Output of a DFT surrogate

- intermetallic Mg4Ir3Ga (space group P4/mmm, No. 123): ML-DFT (r2SCAN) bulk modulus B0 124 GPa
- P41212 MgAs4(100) with a R-3 CaSnO3(10-14) overlayer: ML-r2SCAN+rVV10 with HSE06 band edges valence band lineup (CaSnO3 measured from MgAs4) -3.3 eV
- Cd3In5GaTe12 (cadmium indium gallium telluride) (space group P21, No. 4): ML-DFT (r2SCAN) optical dielectric constant calculated with r2SCAN 8
- SrMo2O5 (strontium molybdenum oxide) (space group P4mm, No. 99): ML-DFT (r2SCAN) intrinsic resistivity at 300 K 28 μΩ·cm
- YF3 (yttrium fluoride) (space group P-3c1, No. 165), hafnium incorporated on the yttrium sublattice (Hf_Y): ML-r2SCAN with HSE06 band edges (remark: further charges may be stable) (1+/0) level relative to the valence band maximum 8.2 eV
- CaGaTaO5 (calcium gallium tantalum oxide) (space group C2/c, No. 15): ML-hybrid DFT (HSE06) static dielectric constant κ 30
- amorphous Fe73Bi27 oxide: ML-r2SCAN+rVV10 (remark: a learned potential made the glass) Young's modulus (Y) 73 GPa
- ordered Ti0.5Zr0.5S2 (space group P2/m, No. 10): ML-r2SCAN+rVV10 effective mass of electrons 0.7 m_0
- LiMg2Cr5Ga2O12 (space group P-1, No. 2), T = 300 K: ML-r2SCAN+U kL (no isotope scattering) 19 W/m-K
- LaSn6Ge9N21 (space group R-3m, No. 166), neutral nitrogen vacancy (V_N), nitrogen-rich environment: ML-DFT (r2SCAN) formation energy E_f 1.7 eV
- johannsenite (CaMnSi2O6), (001) face, from the bulk band edges: ML-hybrid DFT (HSE06) ionization potential 6.0 eV
- Ti2AsPd2 (space group R-3m, No. 166): ML-r2SCAN+rVV10 shear modulus 41 GPa